the ReO3 (110)/Cd (0001) interface was studied in ML-r²SCAN+rVV10 (remark: this method failed a lab check), where its work of separation equals 0.65 J/m2.
Within ML-r²SCAN, a Sc2CrPtO8(010) slab (Cmmm, orthorhombic) is found to have a work function Φ of 6.73 eV.
Within ML-r²SCAN, a Re2MoW2C5(201) slab (C2/m, monoclinic) is found to have a surface energy of 3.43 J/m2.
Within ML-r²SCAN, the neutral point defect V_{Ir} in Ba3RbIr2O9 (C2/c, monoclinic) (Ir-rich conditions) is found to have an energy of formation of 4.86 eV.